PbNi8Co3(TaO4)8 (space group P1) by ML-r²SCAN+U => magnetisation 0.056 T